Estimates, from a fitted model

Columns: ML-estimated formation enthalpy [eV/atom]; ML-estimated coefficient of linear thermal expansion [ppm/°C]; ML-estimated thermal conductivity κ [W/(m K)]; ML-estimated Young's modulus [GPa]
ScBe$_{13}$ = -0.19, 9.4, 74, 280
TaSm = 0.06, 8.0, 13.1, 80
Sc$_{3}$SiGe$_{2}$P$_{3}$Se$_{16}$ = -0.72, 13.2, 1.52, 32
SmAuO3 = -2.1, 9.4, 3.38, 150
MnH₂SeO₅ = -1.2, 18.1, 1.68, 53
KMgH$_{12}$NO$_{10}$ = -1.1, 28.0, 1.08, 29
AlSi$_{2}$AgO$_{6}$ = -2.8, 5.8, 2.81, 170
Cu$_{1.6}$Ag$_{0.2}$S = -0.24, 14.1, 0.70, 65
Na$_{3}$AlN$_{2}$ = -0.61, 20.2, 4.16, 90
PtBr2 = -0.32, 24.2, 3.78, 23
Zn(ClO$_{3}$)$_{2}$ = -0.42, 35.5, 1.63, 33
TmSeI = -1.9, 16.2, 2.08, 37
Ru$_{0.75}$Rh$_{0.25}$ = -0.01, 7.0, 91, 430
Li8Co2O7 = -1.9, 16.9, 5.5, 110
elpasolite Cs$_{2}$KGdCl$_{6}$ = -2.5, 28.5, 0.84, 24
NaSi$_{2}$BiO$_{6}$ = -2.5, 11.9, 1.84, 100